Estimates for ideal, clean interfaces

ML-predicted r2SCAN+rVV10 run on orthorhombic Pd2B(010) on a B1 NdS(100) substrate finished: ideal work of separation = 1.7 J/m^2
ML-predicted r2SCAN+rVV10 run on tetragonal Ba2Nb5O9(001) on a bcc Cs(100) substrate finished: ideal work of separation = 1.1 J/m^2